Machine-learning estimates, not calculations

Crystal, Symmetry, Case, Functional, Result
ZrO2, P21/c, "Ru in interstitial configuration in charge state +2, monoclinic", ML-predicted r2SCAN, migration barrier 3.61 eV
polar orthorhombic HfO2, -, Mn_i interstitial beside Lu replacing a Hf atom, ML-estimated HSE06, energy gain upon Lu_Hf(-1) + Mn_i(+2) → Lu_Hf–Mn_i(+1) 0.56 eV